## film of cubic Ca(110) on orthorhombic Sb2Se3(100)
ML-r²SCAN+rVV10 with HSE06 band edges results
remark: this method failed a lab check
Schottky barrier height for electrons: 0.23 eV

## In0.5625Ga0.4375As/In0.4375Al0.5625As on In0.6875Ga0.3125As(001)
ML-HSE06 + spin-orbit coupling results
remark: this method failed a lab check
conduction band step from the first layer to the second layer: 0.62 eV